At the ML-DFT (r2SCAN) level, (Yb,Y)Ox-inserted amorphous SiO2/HfO2 (inserted cations: 75% Yb, 25% Y) (remark: a learned potential made the glass; this method failed a lab check; the HfO2 is largely crystalline) shows a threshold voltage shift of -0.297 V.
According to ML-r2SCAN+rVV10, the (121) facet of orthorhombic AgHfF5 (Immm) (from the bulk band edges) has an ionization potential of 7.31 eV.